According to ML-r²SCANh, ordered Rb0.8K0.2TaO3 (Pm) (remark: without LO-TO splitting) has a maximum zone-center phonon frequency (no LO-TO splitting) of 899 cm-1.
According to ML-DFT (r2SCAN), CuSi2NiW2O12 (R3) (remark: without LO-TO splitting) has a maximum zone-center phonon frequency (no LO-TO splitting) of 1023 cm-1.
According to ML-DFT (r2SCAN), barium digermanide (P4_332) (remark: without LO-TO splitting) has a maximum zone-center phonon frequency (no LO-TO splitting) of 215 cm-1.
According to ML-DFT (r2SCAN), RbTa2S4 (Pcca) (remark: without LO-TO splitting) has a maximum zone-center phonon frequency (no LO-TO splitting) of 403 cm-1.
According to ML-DFT (r2SCAN), ordered Hf0.5Zr0.5Ga (P-3) (remark: without LO-TO splitting) has a maximum zone-center phonon frequency (no LO-TO splitting) of 244 cm-1.
At the ML-DFT (r2SCAN) level, ordered Mg0.75Zn2.25H4O (Fmm2) (remark: without LO-TO splitting) shows a maximum zone-center phonon frequency (no LO-TO splitting) of 2072 cm-1.
According to ML-DFT (r2SCAN), barium digermanate (P2_1/c) (remark: without LO-TO splitting) has a maximum zone-center phonon frequency (no LO-TO splitting) of 882 cm-1.
According to ML-DFT (r2SCAN), LiZnBO3 (Cc) (remark: without LO-TO splitting) has a maximum zone-center phonon frequency (no LO-TO splitting) of 1313 cm-1.
According to ML-DFT (r2SCAN), iridium diboride (P6/mmm) (remark: without LO-TO splitting) has a maximum zone-center phonon frequency (no LO-TO splitting) of 785 cm-1.
At the ML-DFT (r2SCAN) level, PtSrF6 (R-3) (remark: without LO-TO splitting) shows a maximum zone-center phonon frequency (no LO-TO splitting) of 618 cm-1.
According to ML-DFT (r2SCAN), LiCoH4 (Pnma) (remark: without LO-TO splitting) has a maximum zone-center phonon frequency (no LO-TO splitting) of 2011 cm-1.
At the ML-r²SCAN+U level, Sr3Zn2TiO9 (C2) (remark: without LO-TO splitting) shows a maximum zone-center phonon frequency (no LO-TO splitting) of 849 cm-1.